# Machine-learning estimates (not simulated directly)

At the ML-r2SCAN+rVV10 level, a film of Al3Sc (111) on V-ended 211 MAX-type V2AlC (0001) (remark: this method failed a lab check) shows a work of separation (WoS) of 4.0 J/m^2.
According to ML-r2SCAN with HSE06 band edges, a NiP/GaN (10-10) Schottky junction (remark: this method failed a lab check) has an electron barrier height of 0.8 eV.
According to ML-r2SCAN+rVV10, non-crystalline Ba0.59Bi0.41O1.205 (remark: a learned potential made the glass) has a Young's modulus E of 34 GPa.
At the ML-DD-RSH-CAM level, Ge on As's site in Ca3AsCl3 in Pm-3m (remark: further charges may be stable) shows a (+1/0) donor level above the valence band of 0.9 eV.